Estimates, from a fitted model

For each compound: ML-estimated band gap [eV]; ML-estimated highest phonon frequency [cm-1]; ML-estimated Debye temperature θ_D [K]; ML-estimated high-frequency dielectric constant
YNaC2N4 | 4.30 2170 380 3.45
BiI0.9Br0.1O | 1.71 467 150 7.4
CdCaC₃N₂O₅ | 4.68 1828 330 2.85
ErAs4HO12 | 4.80 1393 380 3.04
Nd₀.₉₄La₀.₀₆ZnPO | 1.93 459 370 8.2
P21 K2FeGe3O8 | 3.09 886 360 2.76
Na₂SiP₂ | 2.02 514 330 6.2
tantalum chromium copper selenide Ta₂CrCuSe₆ | 0.44 288 210 15.8